Machine-learning estimates, not calculations

[estimated r2SCAN+rVV10] bcc Nb (110)/tetragonal CdAs2 (110) stack (remark: this method failed a lab check: work of separation): work of separation W_sep = 2.49 J m-2
[estimated r2SCAN+rVV10] TiSi2 (111) (Fddd)/fluorite-type PtIn2 (110) stack: work of separation W_sep = 1.9 J m-2
[estimated r2SCAN+rVV10] hexagonal Nd (0001)/1T-PtTe2 (0001) stack: work of separation W_sep = 1.83 J m-2
[estimated r2SCAN+rVV10] rhombohedral NaLuS2 (10-14)/orthorhombic KO (110) stack: work of separation W_sep = 0.79 J m-2